compound  case  functional  remark  result
junction between GaAsSb (62.5% Sb) and InGaAs (25% In), strained to GaAs (001)  -  ML-HSE06 with spin–orbit coupling  this method failed a lab check  valence band offset (GaAs₀.₃₇₅Sb₀.₆₂₅ relative to In₀.₂₅Ga₀.₇₅As) 0.69 eV
amorphous Al45Mg24Te31  -  ML-r2SCAN with HSE06's shift  a learned potential made the glass; this method failed a lab check  estimated Tauc gap energy ET 1.93 eV
rhodium on top of β-Ga₂O₃(010)  -  ML-r2SCAN meta-GGA  -  specific interface energy γi 2.44 J/m2
olivine-type SnMg₂Se₄  (114) face  ML-r2SCAN meta-GGA  -  surface energy 0.43 J/m2